Estimated by a model fitted to DFT

A single Ni interstitial adjacent to Sr substituting for Hf in monoclinic HfO2 was studied in surrogate HSE06, where its binding energy in the neutral charge state equals 4.55 eV.

The P_Al-Sn_Al complex in wurtzite AlN was studied in surrogate HSE06 (remark: shallow levels aren't counted), where its +1/-1 level relative to the VBM equals 4.28 eV.